At the ML-r²SCAN level, SrHPO<sub>3</sub> (No. 148) shows a phonon free energy F<sub>ph</sub>(50 K) of 108.4 meV atom⁻¹.

At the ML-r²SCAN level, Ca<sub>2</sub>SrTe<sub>2</sub>O<sub>9</sub> (No. 5) shows an α<sub>e</sub> of 20.4 Å³ per formula unit.

At the ML-r²SCAN level, BZr<sub>3</sub>C<sub>3</sub>N (No. 160) shows a 633 nm reflectance of 39.9 %.

According to ML-r2SCAN+U, Ag2MnTeO6 (R3) (at 300 K) has a constant-volume heat capacity of 2.54 MJ/(m³ K).

According to ML-r²SCAN, IrTaB<sub>3</sub> (No. 63) has a 633 nm reflectance of 55.1 %.

At the ML-r²SCAN level, HfAg<sub>2</sub>O<sub>3</sub> (No. 167) shows an electron effective mass along c of 0.47 mₑ.

At the ML-r²SCAN level, Co<sub>5</sub>Cr<sub>3</sub> (No. 187) shows an imaginary dielectric function ε<sub>2</sub>(633 nm) of 36.7.

According to ML-r²SCAN, Ca4IrAl3 (Pmm2) has a root mean square (RMS) electron velocity on the Fermi surface of 4.41 ×10⁵ m/s.

According to ML-r2SCAN with spin–orbit coupling, PbTl<sub>3</sub>CsCl<sub>6</sub> (No. 82) has a spin-splitting parameter α of the conduction band of 0.5357 eV Å.

At the ML-r2SCAN with HSE06's shift level, non-crystalline Bi<sub>2</sub>O<sub>3</sub>-La<sub>2</sub>O<sub>3</sub>-WO<sub>3</sub>-HfO<sub>2</sub> (molar ratio 23.2:21.7:34.8:20.3) (remark: a learned potential made the glass; this method failed a lab check) shows a real part of the refractive index at 633 nm of 2.125.

At the ML-r2SCAN+rVV10 and r2SCAN level, Al<sub>2</sub>HgSe<sub>4</sub> (No. 82) shows a largest squared electromechanical coupling factor for thickness-shear vibration of 3.1 %.

At the ML-r2SCAN+rVV10 shifted to the HSE06 gap level, LaKP<sub>2</sub>Se<sub>6</sub> (No. 4) shows a long-wavelength index of refraction of 2.50.